# Predictions of a model fitted to DFT (not calculations)

Q: What does ML-r2SCAN with HSE06's shift give for glassy Hf<sub>0.46</sub>Si<sub>0.37</sub>Ge<sub>0.17</sub>O<sub>2</sub> (remark: a learned potential made the glass; this method failed a lab check)?
A: The predicted Tauc-plot optical bandgap is 5.76 eV.

Task: estimate the ML-r2SCAN with HSE06's shift result for amorphous Ge79Al18Sc3 oxide (remark: a learned potential made the glass; this method failed a lab check).
Answer: predicted Tauc-plot optical bandgap 4.68 eV